Formula  Method  Barrier height Φ_Bn [eV]
Au(001) on TiO2-ended SrTiO3(001) (cubic perovskite structure)  ML-r2SCAN+rVV10 with HSE06 band edges  0.68
Ca (111)/Ti-terminated PbTiO3 (100) interface  ML-r2SCAN+rVV10 with HSE06 band edges  0.20
In (101)/YOF (0001) interface  ML-r2SCAN+rVV10 with HSE06 band edges  2.67
W (110)/YAlO3 (100) interface  ML-r2SCAN+rVV10 with HSE06 band edges  2.98
Sn (100)/β-gallia-structured Ga2O3 (100) interface  ML-r2SCAN+rVV10 with HSE06 band edges  0.50
Cu3Au (111)/corundum-structured Al2O3 (01−12) interface  ML-r2SCAN+rVV10 with HSE06 band edges  4.24
Co (0001)/α-cristobalite-structured SiO2 (101) interface  ML-r2SCAN+rVV10 with HSE06 band edges  3.91
CuPd (110)/Y2SiO5 (−111) interface  ML-r2SCAN+rVV10 with HSE06 band edges  3.42
Pd (001)/MgWO4 (−111) interface  ML-r2SCAN+rVV10 with HSE06 band edges  1.28
K (110)/Ta2O5 (100) interface  ML-r2SCAN+rVV10 with HSE06 band edges  0.21
Ga (010)/Zr-terminated CaZrO3 (010) interface  ML-r2SCAN+rVV10 with HSE06 band edges  2.04
Zn (0001)/Sr-terminated SrZrO3 (101) interface  ML-r2SCAN+rVV10 with HSE06 band edges  1.76
Nb (110)/YF3 (010) interface  ML-r2SCAN+rVV10 with HSE06 band edges  3.25
Co (0001)/AlN (10−10) interface  ML-r2SCAN+rVV10 with HSE06 band edges  3.05
Zn (0001)/ScN (001) interface  ML-r2SCAN+rVV10 with HSE06 band edges  -0.25
Al3Sc (111)/baddeleyite-structured ZrO2 (−111) interface  ML-r2SCAN+rVV10 with HSE06 band edges  1.15
Cu(001) on ThO2(110) (fluorite structure)  ML-r2SCAN+rVV10 with HSE06 band edges  3.01
Ta (110)/NaF (110) interface  ML-r2SCAN+rVV10 with HSE06 band edges  1.91
Bi (0001)/NaTaO3 (010) interface  ML-r2SCAN+rVV10 with HSE06 band edges  1.12
TiN (001)/Ta2O5 (110) interface  ML-r2SCAN+rVV10 with HSE06 band edges  1.04
Pb (001)/BAs (110) interface  ML-r2SCAN+rVV10 with HSE06 band edges  1.50
Sb (0001)/YTaO4 (010) interface  ML-r2SCAN+rVV10 with HSE06 band edges  1.52
Ga(010) on CeO2(111) (fluorite structure)  ML-r2SCAN+rVV10 with HSE06 band edges  0.76
Mo(110) on La-ended La2SiO5(010) (X1 oxyorthosilicate structure)  ML-r2SCAN+rVV10 with HSE06 band edges  1.98
Ni (111)/SrF2 (110) interface  ML-r2SCAN+rVV10 with HSE06 band edges  3.96
Pd (111)/SrO (001) interface  ML-r2SCAN+rVV10 with HSE06 band edges  2.85
Na (110)/Li2O (111) interface  ML-r2SCAN+rVV10 with HSE06 band edges  3.81
Pb(111) on Li2SiO3(100) (lithium metasilicate structure)  ML-r2SCAN+rVV10 with HSE06 band edges  3.55
Na (110)/YAlO3 (100) interface  ML-r2SCAN+rVV10 with HSE06 band edges  2.27
AgMg (110)/B2O3 (01−11) interface  ML-r2SCAN+rVV10 with HSE06 band edges  2.38
CuAu (101)/BaSO4 (100) interface  ML-r2SCAN+rVV10 with HSE06 band edges  3.63
Mg (0001)/SrMoO4 (112) interface  ML-r2SCAN+rVV10 with HSE06 band edges  0.51